| formula | space group | system | method | remark | result |
|---|---|---|---|---|---|
| BaTa2O6 | P-31m | - | ML-r²SCAN+U | - | formation energy per atom -3.31 eV per atom |
| ZrCa2Ru(001) | P4/mmm | - | ML-DFT (r2SCAN) | - | E_surf 0.49 J m-2 |
| YAlFe8Pd6 | I212121 | - | ML-DFT (r2SCAN) | - | K_0 149 GPa |
| La4Ge3 | I-43d | La and Ge on each other's sites, charge: 0 | ML-DFT (r2SCAN) | - | site-exchange energy for two neighboring atoms 4.84 eV |
| AlIn/a-HfO2 interface | - | - | ML-DFT (r2SCAN) | a learned potential made the glass; this method failed a lab check | effective work function of the metal on the dielectric 3.60 eV |
| a-Nb2O5-Al2O3 (38 mol% Al2O3, balance Nb2O5) | - | - | ML-r²SCAN+rVV10 | a learned potential made the glass | Young's modulus (Y) 87 GPa |
| Zn2C | P-31m | - | ML-DFT (r2SCAN) | - | ρ(300 K) 20.6 μΩ-cm |
| CaV2O6 | C2/m | - | ML-DFT (r2SCAN) | - | clamped-ion permittivity ε_∞ computed with the r2SCAN functional 3.80 |
| amorphous As33Si11S56 | - | - | ML-r²SCAN+D3 | a learned potential made the glass | predicted E_g (without band tails) 2.24 eV |
| RhSi on O-terminated diamond(001) | - | - | ML-DFT (r2SCAN) | - | interfacial energy σ -1.10 J m-2 |
| Hf | P6/mmm | dilute Mn solute | ML-DFT (r2SCAN) | - | dissolution energy from the elemental solute 0.48 eV |
| SrMn4Ag2HgTe12 | Cmm2 | - | ML-DFT (r2SCAN) | - | formation energy per atom -0.43 eV per atom |